Estimates for ideal, clean interfaces

ML-estimated r²SCAN+rVV10 gives an Im3̄m Nb(110)/Cmcm TaB(001) junction a work of separation W_sep of 4.65 J/m2.
ML-estimated r²SCAN+rVV10 predicts that an I4/mcm Ta₂B(101)/P3̄m1 Ti₂O(0001) junction has a work of separation W_sep of 4.67 J/m2.
ML-estimated r²SCAN+rVV10 predicts that a Fm3̄m Co₂MnSi(111)/I4/mmm Ca₄Bi₂O(001) junction (remark: this method failed a lab check: work of separation) has a work of separation W_sep of 1.63 J/m2.
ML-estimated r²SCAN+rVV10 gives an I4/mmm TiGa₃(101)/I4/mmm SrO₂(001) junction (remark: this method failed a lab check: work of separation) a work of separation W_sep of 4.17 J/m2.
ML-estimated r²SCAN+rVV10 predicts that a Pm3̄m KMgH₃(110)/C2/m Gd₃BiO₃(100) junction has a work of separation W_sep of 1.26 J/m2.
ML-estimated r²SCAN+rVV10 predicts that an Im3̄m K(111)/Fm3̄m Pt(110) junction has a work of separation W_sep of 2.06 J/m2.
ML-estimated r²SCAN+rVV10 predicts that P213 RhSi(100) on Cmce Ga(100) has a work of separation W_sep of 1.91 J/m2.
ML-estimated r²SCAN+rVV10 gives a P6₃/mmc PtSb(101̄0)/P6₃/mmc Nb₂AlC(0001) junction a work of separation W_sep of 3.41 J/m2.
ML-estimated r²SCAN+rVV10 predicts that a P4/mmm MnPd(101)/P6₃/mmc Ru(101̄0) junction has a work of separation W_sep of 3.86 J/m2.
ML-estimated r²SCAN+rVV10 gives a Fm3̄m TaN(100)/Pnma TlF₃(010) junction (remark: this method failed a lab check: work of separation) a work of separation W_sep of 4.7 J/m2.
ML-estimated r²SCAN+rVV10 gives a Pm3̄m ZrRh₃(110)/Pnma SrSnO₃(001) junction (remark: this method failed a lab check: work of separation) a work of separation W_sep of 2.62 J/m2.
ML-estimated r²SCAN+rVV10 predicts that a Fm3̄m Fe₃Al(110)/Fm3̄m Li₂Te(111) junction (remark: this method failed a lab check: work of separation) has a work of separation W_sep of 0.8 J/m2.
ML-estimated r²SCAN+rVV10 predicts that a Pm3̄n W(100)/I4̄2d CuBS₂(101) junction (remark: this method failed a lab check: work of separation) has a work of separation W_sep of 3.26 J/m2.
ML-estimated r²SCAN+rVV10 predicts that a Fm3̄m LaH₂(111)/P6₃/mmc AuSn(101̄0) junction has a work of separation W_sep of 1.52 J/m2.
ML-estimated r²SCAN+rVV10 gives an I4/mmm TiAl₃(001)/F4̄3m ScAuSn(110) junction (remark: this method failed a lab check: work of separation) a work of separation W_sep of 2.59 J/m2.
ML-estimated r²SCAN+rVV10 predicts that a film of Cu(111) on O-terminated PtCoO₂(0001) (remark: this method has passed no lab check, and failed one on pairs that react) has a work of separation W_sep of 2.96 J/m2.
ML-estimated r²SCAN+rVV10 predicts that a P6₃/mmc PtSn(101̄1)/I4/mmm Sr₄As₂O(001) junction (remark: this method failed a lab check: work of separation) has a work of separation W_sep of 1.55 J/m2.
ML-estimated r²SCAN+rVV10 gives a Pm3̄n Nb₃Te(111)/I4/mcm CuAl₂(110) junction a work of separation W_sep of 3.28 J/m2.
ML-estimated r²SCAN+rVV10 gives a P6/mmm SrPd₅(112̄1)/P6₃/mmc Ti₂GaC(0001) junction a work of separation W_sep of 4.35 J/m2.
ML-estimated r²SCAN+rVV10 gives a P6/mmm NbAu₂(112̄0)/Pm3̄m SmRh(110) junction a work of separation W_sep of 3.25 J/m2.
ML-estimated r²SCAN+rVV10 predicts that a P6̄m2 MoC(112̄0)/Im3̄m V(110) junction has a work of separation W_sep of 5.8 J/m2.
ML-estimated r²SCAN+rVV10 predicts that Imm2 Cu2SnTe3(010) on Cmcm CaAg(010) has a work of separation W_sep of 1.49 J/m2.
ML-estimated r²SCAN+rVV10 gives a Fm3̄m Ag(110)/Pm3̄m YPt₃(110) junction a work of separation W_sep of 3.61 J/m2.
ML-estimated r²SCAN+rVV10 predicts that an Imma BaAg₂(011)/Pmmn Ag₃Sn(100) junction has a work of separation W_sep of 1.3 J/m2.